These calculated values have been blurred a little, so none is exact

{"compound": "HfZrO4", "space_group": "Pc", "system": "W on Hf's site, an ordered alloy", "method": "approximate DFT-HSE06", "transition level above valence band (+2/+1) [eV]": 3.58}
{"compound": "HfO2", "space_group": "Pca2_1, orthorhombic", "system": "(Ti_Hf–C_O) defect complex", "method": "approximate DFT-HSE06", "transition level above valence band (-2/-3) [eV]": 5.18}
{"compound": "rhombohedral perovskite AlLaO3", "system": "(N_O–F_O) defect complex", "method": "approximate DFT-HSE06", "remark": "the host may rearrange around F_O–N_O(+2)", "transition level above valence band (+2/+1) [eV]": 1.52}
{"compound": "MgO", "system": "(Sc_Mg–N_O) defect complex", "method": "approximate DFT-HSE06", "transition level above valence band (+2/+1) [eV]": 0.02}
{"compound": "AlN", "system": "(N_i–Ge_Al) defect complex", "method": "approximate DFT-HSE06", "transition level above valence band (+1/0) [eV]": 2.06}
{"compound": "4H-CSi", "system": "(Sc_Si–Mg_Si) defect complex", "method": "approximate DFT-HSE06", "transition level above valence band (-1/-2) [eV]": 1.29}
{"compound": "AlAs", "system": "(O_As–Be_Al) defect complex", "method": "approximate DFT-HSE06", "remark": "the host may rearrange around Be_Al–O_As(-2); at or just beyond a band edge in HSE06", "transition level above valence band (0/-2) [eV]": 1.8}
{"compound": "GaN", "system": "(H_i–V_Ga) defect complex", "method": "approximate DFT-HSE06", "transition level above valence band (-1/-2) [eV]": 1.73}
{"compound": "α-Al2O3", "system": "(V_O–Ca_Al) defect complex", "method": "approximate DFT-HSE06", "remark": "at or just beyond a band edge in HSE06", "transition level above valence band (-1/-2) [eV]": 8.04}
{"compound": "GaInO4Zn", "space_group": "P2/m, monoclinic", "system": "(F_i–F_O) defect complex, ordered mixed crystal", "method": "approximate DFT-HSE06", "transition level above valence band (+2/+1) [eV]": 0.26}
{"compound": "h-BN", "space_group": "P6_3/mmc, hexagonal", "system": "(Si_B–C_N) defect complex", "method": "approximate DFT-HSE06", "transition level above valence band (+1/0) [eV]": 1.18}
{"compound": "2H-Se2W", "system": "(V_W–V_W) defect complex", "method": "approximate DFT-HSE06", "remark": "the host may rearrange around v_W–v_W(-1)", "transition level above valence band (-1/-2) [eV]": 0.77}